Machine-learning estimates, not calculations

P42/mnm MnO2(100) on R-3m Ca2AsI(0001) by ML-estimated r2SCAN+rVV10 -> work of separation 0.5 J/m²
HfGe₂(010)/Mo(100) stack by ML-estimated r2SCAN+rVV10 -> work of separation 4.1 J/m²
CaIr₂P₂(0001)/rhombohedral MoS₂(0001) stack by ML-estimated r2SCAN+rVV10 -> work of separation 0.7 J/m²
LaS(100)/SrHfO₃(010) stack by ML-estimated r2SCAN+rVV10 (remark: this method failed a lab check: work of separation) -> work of separation 1.8 J/m²
KPrS₂(10-14)/NaInS₂(10-14) stack by ML-estimated r2SCAN+rVV10 -> work of separation 0.5 J/m²
Co₂MnSi(111)/LiF(100) stack by ML-estimated r2SCAN+rVV10 (remark: this method failed a lab check: work of separation) -> work of separation 0.5 J/m²
BaAg₅(10-10)/SrMg₂N₂(10-11) stack by ML-estimated r2SCAN+rVV10 (remark: this method failed a lab check: work of separation) -> work of separation 1.2 J/m²
PtS(100)/CaMg₂N₂(0001) stack by ML-estimated r2SCAN+rVV10 -> work of separation 2.1 J/m²
P-3m1 Ag2F(01-11) on F-43m GaSb(110) by ML-estimated r2SCAN+rVV10 (remark: this method failed a lab check: work of separation) -> work of separation 1.3 J/m²
ZrTe₅(010)/VB₂(10-11) stack by ML-estimated r2SCAN+rVV10 -> work of separation 0.7 J/m²
MgB₂(10-11)/LiPb(11-20) stack by ML-estimated r2SCAN+rVV10 -> work of separation 1.3 J/m²
TaNi₂(001)/MgTe₂(100) stack by ML-estimated r2SCAN+rVV10 (remark: this method failed a lab check: work of separation) -> work of separation 2.1 J/m²
Pmc21 InGaN2(100) [wurtzite (11-20)] on F-43m InP(110) by ML-estimated r2SCAN+rVV10 -> work of separation 1.4 J/m²
CuAu₃(111)/TaB(010) stack by ML-estimated r2SCAN+rVV10 -> work of separation 3.8 J/m²
Nb₆C₅(021)/Rh(100) stack by ML-estimated r2SCAN+rVV10 -> work of separation 4.2 J/m²
ThRh₃(100)/WN(10-12) stack by ML-estimated r2SCAN+rVV10 -> work of separation 5.7 J/m²
BaMg₂Sb₂(0001)/PbS(111) stack by ML-estimated r2SCAN+rVV10 -> work of separation 0.6 J/m²
cubic La(100)/TaSb₂(20-1) stack by ML-estimated r2SCAN+rVV10 -> work of separation 2.5 J/m²
La₂BiO₂(103)/FePd(101) stack by ML-estimated r2SCAN+rVV10 -> work of separation 1.6 J/m²
KSnAs(10-10)/FeSe₂(101) stack by ML-estimated r2SCAN+rVV10 -> work of separation 0.7 J/m²
NbB(001)/Y₂C(0001) stack by ML-estimated r2SCAN+rVV10 -> work of separation 2.8 J/m²
Nb₄N₅(001)/RuSb₂(101) stack by ML-estimated r2SCAN+rVV10 (remark: this method failed a lab check: work of separation) -> work of separation 1.6 J/m²
HfSe₂(0001)/Ag₂GeS₃(010) stack by ML-estimated r2SCAN+rVV10 -> work of separation 0.3 J/m²
TaC(100)/TbHg(111) stack by ML-estimated r2SCAN+rVV10 -> work of separation 2.2 J/m²